formula  symmetry  theory  result
BaOH·H₂O  Cmc2₁  ML-HSE06  electronic permittivity 2.76
Mg₇VO₈  P3₂21  ML-r²SCAN+U and HSE06  electronic permittivity 3.19
Hg₈Ti₁₅SiO₄₀  Cm  ML-r2SCAN  electronic permittivity by r2SCAN 5.63
Cd2UO5  C2/c  ML-HSE06  electronic permittivity 4.09
YZnAsO  P4/nmm  ML-r2SCAN  electronic permittivity by r2SCAN 8.9
GdY₂I₉O₂₇  Amm2  ML-HSE06  electronic permittivity 3.69
Sr₂MgMoO₆  Pmmn  ML-HSE06  electronic permittivity 4.12
Ca₃ZnIn₄O₁₀  Pca2₁  ML-HSE06  electronic permittivity 3.80
Rb₂HgGeSe₄  P1̄  ML-HSEsol  electronic permittivity 4.79
NaNiVO₄  Pnma  ML-HSE06, on the structure from r²SCAN+U  electronic permittivity 3.80
K₃CoF₆  C2/m  ML-r²SCAN+U and HSE06  electronic permittivity 2.06
V₅Cr₃O₁₂  Pm  ML-HSE06  electronic permittivity 6.23
C₁₂H₁₇ClN₃O₆  Fdd2  ML-r²SCAN+rVV10 and HSE06  electronic permittivity 2.71
SrPdMoO6  P312  ML-r2SCAN  electronic permittivity 5.67
KYTe₄  P4/nbm  ML-r²SCAN+rVV10 and PBEsol  electronic permittivity 10.8
CuZr₇O₁₆  P1  ML-r2SCAN  electronic permittivity 6.39